crystal & method & remark & electron Schottky barrier [eV] \\
\hline
P-31m Ta2N(10-10) on R-3m MgAl2Se4(0001) & ML-r2SCAN+rVV10 with HSE06 band edges & this method failed a lab check & 0.12 \\
MoSi$_2$(001) contact on Cu$_2$CdSnS$_4$(001) & ML-r2SCAN+rVV10 with HSE06 band edges & this method failed a lab check & 0.11 \\
P63/mmc Zn(0001) on P4/nmm SnO(001) & ML-r2SCAN+rVV10 with HSE06 band edges & this method failed a lab check & -0.25 \\
PtTe(0001) contact on TiO$_2$(110) (P4$_2$/mnm) & ML-r2SCAN+rVV10 with HSE06 band edges & this method failed a lab check & 0.59 \\
orthorhombic Fe3Al2Si4(001)/rhombohedral RbLaS2(10-14), lattice match 2 & ML-r2SCAN+rVV10 with HSE06 band edges & this method failed a lab check & 0.69 \\
IrGe(001) contact on Al$_4$C$_3$(0001) & ML-r2SCAN+rVV10 with HSE06 band edges & this method failed a lab check & 0.95 \\
HfRu(110) contact on ScAlN$_2$(110) [wurtzite (10-10)], fit 4 & ML-r2SCAN+rVV10 with HSE06 band edges & this method failed a lab check & 1.62 \\
Ag$_2$F(10$\bar{1}$0) contact on CaBr$_2$(100) & ML-r2SCAN+rVV10 with HSE06 band edges & this method failed a lab check & 3.50 \\
HoMg(111) contact on CdP$_2$(100) & ML-r2SCAN+rVV10 with HSE06 band edges & this method failed a lab check; 4f levels left out & 0.76 \\
CoSi$_2$(110) contact on tetragonal ZrO$_2$(100) & ML-r2SCAN+rVV10 with HSE06 band edges & this method failed a lab check & 1.58 \\
NbP(001) contact on HoNiSb(100) & ML-r2SCAN+rVV10 with HSE06 band edges & this method failed a lab check; 4f levels left out & 0.17 \\
Cd(0001) contact on KErS$_2$(0001) & ML-r2SCAN+rVV10 with HSE06 band edges & this method failed a lab check; 4f levels left out & 2.97 \\
YGe$_3$(001) contact on cubic GeTe(110) & ML-r2SCAN+rVV10 with HSE06 band edges & this method failed a lab check & 0.34 \\
V$_3$B$_4$(001) contact on RuAl$_2$(001) & ML-r2SCAN+rVV10 with HSE06 band edges & this method failed a lab check & 0.77 \\
cubic TaN(100) contact on LaVO$_4$(011) & ML-r2SCAN+rVV10 with HSE06 band edges & this method failed a lab check & 0.64 \\
TiSi$_2$(001) (Fddd) contact on tetragonal GeO$_2$(100), fit 3 & ML-r2SCAN+rVV10 with HSE06 band edges & this method failed a lab check & -0.02 \\
Al(111) contact on MgNb$_2$O$_6$(010), fit 3 & ML-r2SCAN+rVV10 with HSE06 band edges & this method failed a lab check & 0.66 \\
YSe(100) contact on Ba$_2$ZrO$_4$(001) & ML-r2SCAN+rVV10 with HSE06 band edges & this method failed a lab check & 0.12 \\
Ccce AuSn4(010) on R3m InSe(0001), fit 2 & ML-r2SCAN+rVV10 with HSE06 band edges & this method failed a lab check & -0.16 \\
Hf(10$\bar{1}$1) contact on trigonal La$_2$O$_3$(01$\bar{1}$1) & ML-r2SCAN+rVV10 with HSE06 band edges & this method failed a lab check & 0.97 \\
P4/mmm PdHg(110) on F-43m ScPtSb(110) & ML-r2SCAN+rVV10 with HSE06 band edges & this method failed a lab check & 0.86 \\
ZrRh$_3$(110) contact on cubic C(110) & ML-r2SCAN+rVV10 with HSE06 band edges & this method failed a lab check & 4.25 \\
Mo(100) contact on Rh$_2$S$_3$(100) & ML-r2SCAN+rVV10 with HSE06 band edges & this method failed a lab check & 0.48 \\
Pnma TiSi(001) on Fddd Sc2Te3(001) & ML-r2SCAN+rVV10 with HSE06 band edges & this method failed a lab check & 0.17 \\